A sulfur-site vacancy in monoclinic Ag₂In₂Te₃S in C2, #5 was studied in ML-r²SCAN+rVV10 with HSE06 band edges (remark: further charges may be stable), where its transition level ε(1−/0) measured from the VBM equals 1.0 eV.